Surrogate-model predictions

According to estimated r2SCAN+rVV10, the ErMg(111)/LaSb(100) interface has a work of separation of 1.6 J/m2. According to estimated r2SCAN+rVV10, the CaZn₂As₂(0001)/tetragonal ZrO₂(001) interface has a work of separation of 0.8 J/m2. According to estimated r2SCAN+rVV10, the hexagonal NbN(10-12)/CaCrO₄(101) interface (remark: this method failed a lab check: work of separation) has a work of separation of 3.5 J/m2. According to estimated r2SCAN+rVV10, the Sn(100)/orthorhombic BaTiO₃(010) interface (remark: this method failed a lab check: work of separation) has a work of separation of 0.7 J/m2. At the estimated r2SCAN+rVV10 level, the ZnO(10-10)/Ca₂Sn(001) interface shows a work of separation of 1.8 J/m2. According to estimated r2SCAN+rVV10, the YAg(111)/CaF₂(111) interface (remark: this method failed a lab check: work of separation) has a work of separation of 0.7 J/m2. According to estimated r2SCAN+rVV10, the Zr-terminated aluminium diboride-type ZrB₂(0001)–Rh(111) interface (remark: this method has passed no lab check, and failed one on pairs that react) has a work of separation of 5.7 J/m2. According to estimated r2SCAN+rVV10, Pa-3 RuSe2(100) on I-42d AgGaSe2(101) has a work of separation of 0.7 J/m2. At the estimated r2SCAN+rVV10 level, the YbIn(110)/TiSi₂(001) (Cmcm) interface shows a work of separation of 1.9 J/m2. According to estimated r2SCAN+rVV10, the PdSb₂(110)/TbHg(110) interface has a work of separation of 2.3 J/m2. At the estimated r2SCAN+rVV10 level, the Ir₂P(110)/BiNbO₄(010) interface (remark: this method failed a lab check: work of separation) shows a work of separation of 0.7 J/m2. At the estimated r2SCAN+rVV10 level, the SrNbO₃(010)/CaGeN₂(001) interface (remark: this method failed a lab check: work of separation) shows a work of separation of 3.4 J/m2. According to estimated r2SCAN+rVV10, the ThIr₅(0001)/Ti₃AlC(111) interface has a work of separation of 6.6 J/m2. According to estimated r2SCAN+rVV10, the Pt₂Si₃(0001)/TlInSe₂(211) interface (remark: this method failed a lab check: work of separation) has a work of separation of 1 J/m2. At the estimated r2SCAN+rVV10 level, the Si(100)/GdNbO₄(010) interface shows a work of separation of 1.1 J/m2. According to estimated r2SCAN+rVV10, the Pt₂Si(101)/BiOI(001) interface (remark: this method failed a lab check: work of separation) has a work of separation of 0.6 J/m2. At the estimated r2SCAN+rVV10 level, the PrH₂(110)/Fe₃Si(100) interface shows a work of separation of 2.5 J/m2. According to estimated r2SCAN+rVV10, I4/m Ti5Se4(100) on Fm-3m Cs2SnCl6(111) (remark: this method failed a lab check: work of separation) has a work of separation of 0.4 J/m2. According to estimated r2SCAN+rVV10, P4/mmm TiAlN2(001) [rock salt (100)] on Pa-3 RuTe2(100) (remark: this method failed a lab check: work of separation) has a work of separation of 1.6 J/m2. At the estimated r2SCAN+rVV10 level, Fd-3m HfW2(111) on Pnma GdGaO3(110) (remark: this method failed a lab check: work of separation) shows a work of separation of 3.2 J/m2. At the estimated r2SCAN+rVV10 level, Cmcm YSi(001) on P63/mmc Er(0001) shows a work of separation of 2.2 J/m2. According to estimated r2SCAN+rVV10, the MoP(10-10)/BAs(100) interface (remark: this method failed a lab check: work of separation) has a work of separation of 2 J/m2. At the estimated r2SCAN+rVV10 level, the FeAl₆(100)/PdCoO₂(01-12) interface shows a work of separation of 2.8 J/m2. At the estimated r2SCAN+rVV10 level, the Ca(100)/LaSe(100) interface shows a work of separation of 0.7 J/m2. According to estimated r2SCAN+rVV10, Pm-3m LaSn3(111) on R-3m KYS2(0001) (remark: this method failed a lab check: work of separation) has a work of separation of 0.2 J/m2. At the estimated r2SCAN+rVV10 level, the Zn(10-10)/CuAl₂(101) interface shows a work of separation of 2.1 J/m2. At the estimated r2SCAN+rVV10 level, the Hf₂Si(211)/Pd(110) interface shows a work of separation of 4.7 J/m2. At the estimated r2SCAN+rVV10 level, the antifluorite-type Li₂O(111)–Ti(0001) interface (remark: this method failed a lab check: a work of adhesion's change between two substrates) shows a work of separation of 1.1 J/m2. At the estimated r2SCAN+rVV10 level, the V₃B₂(201)/AlGaAs₂(100) [zincblende (110)] interface (remark: this method failed a lab check: work of separation) shows a work of separation of 2.5 J/m2. According to estimated r2SCAN+rVV10, the PtCoO₂(11-20)/NaBr(110) interface (remark: this method failed a lab check: work of separation) has a work of separation of 0.7 J/m2. At the estimated r2SCAN+rVV10 level, the Fe₄N(100)/NdPt₂(110) interface shows a work of separation of 3.6 J/m2. At the estimated r2SCAN+rVV10 level, I4/m Ta4N5(001) on Pnma BiF3(010) (remark: this method failed a lab check: work of separation) shows a work of separation of 1.7 J/m2.